None of the values below was calculated or measured; each is a machine-learned estimate of what the named method would yield. Some random noise has been added.

ML-predicted r2SCAN relaxed separation work for an interface holding sulfur at a coverage of 0.50 ML between Li(110) and ZnO(10-10) (wurtzite type) (remark: not checked against measurements): 1.6 J/m2.
ML-predicted HSE06 | Ta on Ge's site next to interstitial S in diamond-cubic Ge (Fd-3m) | binding energy Eb (energy released on pairing) for neutral defects | about 2.0 eV
ML-predicted HSE06 predicts the association energy for neutral pair from neutral constituents (positive if bound) for a substitutional Y impurity at the Si site complexed with a substitutional La impurity at the Ge site in zinc-blende SiGe (ordered alloy structure) to be about 2.13 eV.
For the solute segregation energy (energy with the dopant at its preferred interface site less that with it in the semiconductor) for oxygen at an interstitial site at the TiZrO4/Ge(001) interface (remark: an idealized interface; a learned potential made the glass), the ML-predicted r2SCAN value is -0.5 eV.
